These calculated values have been blurred a little, so none is exact

α-quartz SiO2 (space group P3221), nearest-neighbor pair of Hf on the Si site and F in place of one O atom | approximate HSE06 (remark: the host may rearrange around F_O(0)) | neutral binding energy 0.05 eV
TiN (space group Fm-3m), Cr migration by the vacancy mechanism, rock-salt, on Ti's site, paired with a vacancy of Ti | approximate r2SCAN (remark: The lowest form has the vacancy as far from the guest as the definition allows, so they may repel, and be kept together only by the definition) | diffusion barrier (in all three dimensions) 3.59 eV